Estimated by a model fitted to DFT

When a film of orthorhombic YSi (111) on monoclinic Pt$_3$Si (11$\bar{1}$) is calculated with surrogate r²SCAN+rVV10, the work of separation is 3.25 J/m².
When a film of hexagonal Ti$_2$InN (0001) on rhombohedral Ba$_2$BiSbO$_6$ (10$\bar{1}$1) is calculated with surrogate r²SCAN+rVV10 (remark: this method failed a lab check: work of separation), the work of separation is 3.45 J/m².
We ran surrogate r²SCAN+rVV10 on I4/mmm Ba4Sb2O(001) on Fm-3m Mg2Si(111) and found that its work of separation is 0.82 J/m².
When P63/mmc Pt2Si3(10-10) on Pm-3m NdCd(100) is calculated with surrogate r²SCAN+rVV10, the work of separation is 3.15 J/m².
We ran surrogate r²SCAN+rVV10 on a film of tetragonal In (001) on tetragonal Mn$_2$Au (110) and found that its work of separation is 1.68 J/m².
When a film of hexagonal VB$_2$ (10$\bar{1}$1) on orthorhombic TlAgTe (100) is calculated with surrogate r²SCAN+rVV10 (remark: this method failed a lab check: work of separation), the work of separation is 0.8 J/m².
When a film of rhombohedral Ni$_3$C (01$\bar{1}$2) on orthorhombic TlI (010) is calculated with surrogate r²SCAN+rVV10 (remark: this method failed a lab check: work of separation), the work of separation is 1.59 J/m².
When a film of tetragonal Ta$_2$B (001) on tetragonal PbTiO$_3$ (100) is calculated with surrogate r²SCAN+rVV10 (remark: this method failed a lab check: work of separation), the work of separation is 3.3 J/m².